Values estimated by a neural network for real and hypothetical materials (not first-principles results):

Ti$_2$Ta$_2$Nb$_5$ [P-1, triclinic] / ML-r2SCAN / resistivity ρ at 300 K: 67 μΩ·cm
SbBrO$_2$F$_6$ [P2/c, monoclinic] / ML-r2SCAN and r2SCAN+rVV10 / clamped-ion dielectric permittivity ε(∞): 2.49
BaCd(CO$_3$)F$_2$ [P6$_3$/m, hexagonal], Va$_\text{O}$ / ML-r2SCAN with HSE06 band edges (remark: further charges may be stable) / (−/0) charge transition level above the VBM: 5.58 eV
FePt(101) with a Cu(111) overlayer / ML-r2SCAN+rVV10 (remark: this method failed a lab check) / interface separation energy: 3.69 J/m²
Al$_2$ZnFeIr$_{11}$ [P-42$_1$m, tetragonal] / ML-r2SCAN / enthalpy of formation: -0.29 eV/atom
HgZn2Ga4Se9 [P1], (10-1) surface / ML-r2SCAN+rVV10 / γ$_{surf}$: 0.58 J/m²
GeP [C2/m, monoclinic], C$_\text{P}$, under the most favorable growth conditions for the defect / ML-r2SCAN+rVV10 with HSE06 band edges (remark: further charges may be stable) / defect formation energy with E$_F$ halfway between the VBM and CBM: 2.20 eV
BiGaGe7O18 [P-1], (001) surface / ML-r2SCAN / γ$_{surf}$: 1.14 J/m²
Ni contact to ZnTe(001) / ML-r2SCAN / interface energy per unit area: 1.36 J/m²
C$_4$H$_{10}$O [P1, triclinic], (1-21) slab / ML-r2SCAN / VBM depth below vacuum: 6.13 eV
CaGa2SnP4 [I-4], (100) surface / an ML model of the study of adsorption in HSE06 (starting from r2SCAN+rVV10's structures) / E$_{ads}$ of CO (HSE06): -0.40 eV
β-AlGaO$_3$/β-(Al$_{0.75}$In$_{0.25}$)$_2$O$_3$, strained to β-Ga$_2$O$_3$ (010) / an ML model of a dielectric-dependent hybrid + spin-orbit coupling (remark: this method failed a lab check) / valence band lineup (β-AlGaO$_3$ measured from β-Al$_{1.5}$In$_{0.5}$O$_3$): 0.24 eV
amorphous Al81Si10Sc4Y5 oxide / ML-HSE06 (remark: a learned potential made the glass) / predicted band gap including tail states: 5.38 eV
amorphous MgO-Al$_2$O$_3$-HfO$_2$ (molar ratio 69.3:11.7:19) / ML-r2SCAN+rVV10 (remark: a learned potential made the glass) / E-modulus: 135 GPa
Tl3Mg2US6 [C2/m, monoclinic], neutral Tl-site vacancy (V(Tl)), Tl-rich / ML-r2SCAN+rVV10 / energy of formation: 1.34 eV
Mo$_{53}$Zr$_{47}$ glass / ML-r2SCAN (remark: a learned potential made the glass) / formation energy E$_f$: 0.18 eV/atom
CaMg$_2$Se$_3$ [P-3m1, trigonal], 300 K / ML-r2SCAN+rVV10 / κ$_L$ (isotopically pure): 5.7 W/mK
KBa$_2$CaHf$_3$TaO$_{12}$ [P2$_1$/m, monoclinic], temperature: 300 / ML-r2SCAN / mean κ$_{lat}$ at 300 K with no phonon–isotope scattering (r2SCAN phonon BTE): 2.21 W/mK
K$_3$Ru$_2$O$_6$ [R3, rhombohedral] / ML-r2SCAN+U / predicted energy band gap: 0.69 eV
CaEu$_2$SnO$_6$ [R3, rhombohedral] / ML-r2SCAN / hole eff. mass: 7.0 m0
amorphous Li$_2$O-B$_2$O$_3$ (molar ratio 54:46) / ML-r2SCAN+rVV10 (remark: a learned potential made the glass) / E-modulus: 60 GPa
amorphous SiO$_2$-B$_2$O$_3$-Li$_2$O (molar ratio 80.2:13.8:6) / ML-r2SCAN (remark: a learned potential made the glass) / ε$_s$: 4.15
Ni$_2$IrPd$_{12}$ [Fm-3m, cubic] / ML-r2SCAN / bulk elastic modulus: 192 GPa
ErCo5P3 [Pnma], Co and Er on each other's sites, charge: 0 / ML-r2SCAN / site-exchange energy for two neighboring atoms: 3.99 eV
ZnIn$_2$S$_4$ [Fd-3m, cubic], pair of In_Zn and Zn_In antisite defects, charge: 0 / ML-r2SCAN / site-exchange energy for two neighboring atoms: 0.44 eV
amorphous Se$_{55}$Te$_{30}$Ge$_{15}$ / an ML model of a learned potential / mass density ρ$_m$: 4.60 g/cm³
amorphous S$_{36}$Al$_{35}$Se$_{29}$ / ML-r2SCAN+rVV10 (remark: a learned potential made the glass) / material density: 3.15 g/cm³
YCu$_2$ contact to AlGaAs$_2$(110) / ML-r2SCAN / interface energy per unit area: -0.61 J/m²
AgSe$_2$ [P-1, triclinic] / ML-r2SCAN+rVV10, without spin-orbit coupling, averaged at 300 K, over all directions / ⟨m$_h$*⟩: 0.62 m0
Ni, In as a dilute alloying solute / ML-r2SCAN / solution energy E$_{sol}$ (elemental solute reference): 0.38 eV
SrMnCl$_4$ [I4$_1$/a, tetragonal] / ML-r2SCAN+rVV10 / electron band mass: 4.8 m0
Re(0001) bonded to baddeleyite-structured HfO$_2$(111) / ML-r2SCAN+rVV10 with HSE06 band edges / barrier height Φ$_{Bn}$: 1.85 eV